Estimates for ideal, clean interfaces

According to ML-predicted r2SCAN+rVV10, the cubic La (111)/cubic YH2 (111) interface has a work of separation of 1.8 J/m^2.
According to ML-predicted r2SCAN+rVV10, the tetragonal Bi2O2Se (101)/trigonal SnSe2 (0001) interface has a work of separation of 0.3 J/m^2.
At the ML-predicted r2SCAN+rVV10 level, a Zn (0001) coating on bismite-type Bi2O3 (−101) (remark: this method failed a lab check: a work of adhesion's change between two substrates) shows a work of separation of 0.7 J/m^2.
According to ML-predicted r2SCAN+rVV10, the hexagonal Pt2Ge (10-10)/trigonal CaMg2N2 (10-11) interface (remark: this method failed a lab check: work of separation) has a work of separation of 1.8 J/m^2.
At the ML-predicted r2SCAN+rVV10 level, the tetragonal MnPd (001)/cubic Al (100) interface shows a work of separation of 4.7 J/m^2.
At the ML-predicted r2SCAN+rVV10 level, the orthorhombic Bi2O2S (021)/rhombohedral Sr2NBr (0001) interface shows a work of separation of 0.5 J/m^2.
At the ML-predicted r2SCAN+rVV10 level, the cubic LuS (100)/tetragonal KGa3 (112) interface (remark: this method failed a lab check: work of separation) shows a work of separation of 1.2 J/m^2.
At the ML-predicted r2SCAN+rVV10 level, the rhombohedral PtCoO2 (0001)/trigonal MgBr2 (0001) interface (remark: this method failed a lab check: work of separation) shows a work of separation of 0.9 J/m^2.
At the ML-predicted r2SCAN+rVV10 level, the cubic Fe (110)/hexagonal WSe2 (0001) interface (remark: this method failed a lab check: work of separation) shows a work of separation of 1 J/m^2.
At the ML-predicted r2SCAN+rVV10 level, the cubic Ca (111)/tetragonal Zr2Ni (110) interface shows a work of separation of 2 J/m^2.
At the ML-predicted r2SCAN+rVV10 level, the rhombohedral Bi4Se3 (0001)/cubic CaF2 (111) interface (remark: this method failed a lab check: work of separation) shows a work of separation of 0.2 J/m^2.
At the ML-predicted r2SCAN+rVV10 level, the tetragonal Y2BiO2 (001)/cubic YZn (100) interface shows a work of separation of 2.6 J/m^2.
At the ML-predicted r2SCAN+rVV10 level, the tetragonal Ta4N5 (100)/TiSi2 (010) [Fddd] interface shows a work of separation of 2.6 J/m^2.
According to ML-predicted r2SCAN+rVV10, Cmcm Pd3Te2(010) on Pm-3m ScRh3(111) has a work of separation of 2.8 J/m^2.
According to ML-predicted r2SCAN+rVV10, the tetragonal Y2BiO2 (001)/trigonal Si3N4 (10-10) interface (remark: this method failed a lab check: work of separation) has a work of separation of 3 J/m^2.
According to ML-predicted r2SCAN+rVV10, the orthorhombic Ta5B6 (010)/orthorhombic NiGe (101) interface has a work of separation of 4.4 J/m^2.